# Predictions of a model fitted to DFT for known or invented materials

With ML-r2SCAN, we obtain for WRh3 on Ge(110) an interface energy E_int of 0.31 J/m2.

Calculations on Cr3Rh4Si (space group I4/mmm, tetragonal) with ML-r²SCAN+rVV10 yield a predicted E_g of 0.00 eV.

With ML-r2SCAN, we obtain for neutral V_N in Sn3BN5 (space group Pnma, orthorhombic) (μ_N at the N-rich limit) a ΔE_f of 0.83 eV.

Calculations on amorphous Sr49Si37Y14 oxynitride with 39% N with ML-r2SCAN (remark: a learned potential made the glass) yield an E_form of -2.40 eV/atom.

With ML-r2SCAN, we obtain for CaGaSiO4(OH) (space group P2_12_12_1, orthorhombic) (at a temperature of 300 K) a lattice thermal conductivity κ_pure of isotopically pure material of 5.7 W/m·K.

With ML-HSE06 + SOC, we obtain for the In0.4375Al0.0625Ga0.5As/GaAs1−xSbx (x = 0.4375) interface on a (001) InP substrate (remark: this method failed a lab check) a valence band offset of In0.4375Al0.0625Ga0.5As with respect to GaAs0.5625Sb0.4375 of -0.37 eV.

Calculations on ScMoN2 (space group C2/m, monoclinic) with ML-r2SCAN yield a predicted E_g of 0.00 eV.

Calculations on Fr3V5Zn6Ni3O23 (space group P3) with ML-r2SCAN yield a conduction-band effective mass of 11.1 mₑ.

Calculations on the (001) surface of Na3Li3As2 (space group P21/m) (from the bulk band edges) with ML-r²SCAN+rVV10 yield an ionization potential (IP) of 2.50 eV.

With ML-r2SCAN, we obtain for Ba3AuN3 (space group P6_3/m, hexagonal) a shear modulus G of 21.6 GPa.

With ML-r²SCAN+rVV10, we obtain for a (20-23)-oriented CaAl3 surface (space group P6_3/mmc, hexagonal) an E_surf of 1.02 J/m2.

With ML-r²SCAN+D3, we obtain for amorphous As24Ge22Si9S42Se3 (remark: a learned potential made the glass) an E_form of -0.21 eV/atom.

With ML-r2SCAN, we obtain for Ba4PdTi2O10 (space group Cmce, orthorhombic) a high-frequency dielectric constant of 4.79.

With ML-r2SCAN, we obtain for amorphous Mo63Mg19Zr11Hf7 oxynitride with 16% N (remark: a learned potential made the glass) a static dielectric constant ε_0 of 16.7.

With ML-r²SCAN+U, we obtain for Ni3Hf3Te2O16 (space group Cm, monoclinic) a shear modulus G of 70 GPa.

Calculations on CdPaBr6 (space group C2/m, monoclinic) with ML-r²SCAN+rVV10 yield a conduction-band effective mass of 2.71 mₑ.